* Hf3MoN6 in P1, (01-2) surface: ML-r²SCAN ionization potential 5.32 eV
* tetragonal HgZnCl4 in I41cd, No. 110, (100)-oriented surface: ML-r²SCAN ionization potential 7.63 eV
* hexagonal CsAcTe2 in P63/mmc, No. 194, (10-12)-oriented surface: ML-r2SCAN+rVV10 ionization potential 4.28 eV
* triclinic Nd8RhCr7O24 in P-1, No. 2, (02-3)-oriented surface: ML-r2SCAN+U (remark: 4f levels left out) ionization potential 5.01 eV
* triclinic Na6UW4O18 in P-1, No. 2, (001)-oriented surface: ML-r²SCAN ionization potential 6.67 eV
* In2WO6 in P42/mnm, (110) surface: ML-r²SCAN ionization potential 7.43 eV
* K2(NH3)H2 in Cm, (010) surface: ML-r2SCAN+rVV10 ionization potential 4.17 eV
* triclinic Ra2Te2Se6 in P-1, No. 2, (001)-oriented surface: ML-r2SCAN+rVV10 ionization potential 4.94 eV
* trigonal BiAlWO6 in P-31c, No. 163, (0001)-oriented surface: ML-r2SCAN+rVV10 ionization potential 5.33 eV
* trigonal MgTa3SbO10 in P-31m, No. 162, (0001)-oriented surface: ML-r²SCAN ionization potential 6.28 eV
* cubic Sr2Sn3Se8 in P213, No. 198, (100)-oriented surface: ML-r2SCAN+rVV10 ionization potential 5.59 eV
* cubic KTa(AlO3)2 in Pa-3, No. 205, (100)-oriented surface: ML-r²SCAN ionization potential 5.14 eV
* tetragonal LiCa2NS in P4/mmm, No. 123, (001)-oriented surface: ML-r²SCAN ionization potential 2.74 eV
* monoclinic BaPbS2 in P21/c, No. 14, (010)-oriented surface: ML-r2SCAN+rVV10 ionization potential 4.31 eV
* cubic Be2Hf7O16 in Fm-3m, No. 225, (110)-oriented surface: ML-r2SCAN+rVV10 ionization potential 6.50 eV
* SbAsSeS2 in P21, (102) surface: ML-r2SCAN+D4 ionization potential 5.67 eV
* hexagonal In5AlS9 in P63cm, No. 185, (10-10)-oriented surface: ML-r2SCAN+rVV10 ionization potential 6.15 eV
* tetragonal LiZnBeAlO4 in I-4, No. 82, (102)-oriented surface: ML-r²SCAN ionization potential 5.95 eV
* CoAcO3 in R-3, (0001) surface: ML-r²SCAN ionization potential 3.43 eV
* cubic Rb2TaSbO6 in Fm-3m, No. 225, (110)-oriented surface: ML-r²SCAN ionization potential 6.21 eV
* tetragonal Zn3MgS4 in I-42m, No. 121, (102)-oriented surface: ML-r2SCAN+rVV10 ionization potential 6.46 eV
* cubic silica in Pn-3m, No. 224, (310)-oriented surface: ML-r²SCAN ionization potential 7.93 eV
* cubic SrLi8MgN4 in Pm-3n, No. 223, (111)-oriented surface: ML-r²SCAN ionization potential 2.44 eV
* monoclinic Y4Lu3Fe2Bi3O21 in P21, No. 4, (001)-oriented surface: ML-r²SCAN ionization potential 5.61 eV